Surrogate-model predictions

hexagonal La2O3 (P-3m1), substitutional Ge on the La site and Te on the O sublattice on neighbouring sites / ML-HSE06 / complex binding energy for total charge +7: 0.87 eV